ML estimates for materials that may not exist

With ML-r²SCAN+rVV10, we obtain for a (2 2 3)-oriented surface of zirconium niobium aluminum carbide (Zr<sub>6</sub>Nb<sub>6</sub>AlC<sub>10</sub>) in P1 a surface formation energy of 2.3 J m⁻².
With ML-r2SCAN, we obtain for a (11-21)-oriented surface of manganese palladium germanide (MnPd<sub>3</sub>Ge<sub>2</sub>) in P321 a surface formation energy of 1.1 J m⁻².
Calculations on the (01-15) surface of Li3Ir2In3 in R3m with ML-r²SCAN+rVV10 yield a surface formation energy of 1.2 J m⁻².
With ML-r2SCAN, we obtain for a Gd<sub>4</sub>Si<sub>2</sub>O<sub>7</sub>Se<sub>3</sub>(2 1 0) slab in I4<sub>1</sub>/amd a surface formation energy of 0.8 J m⁻².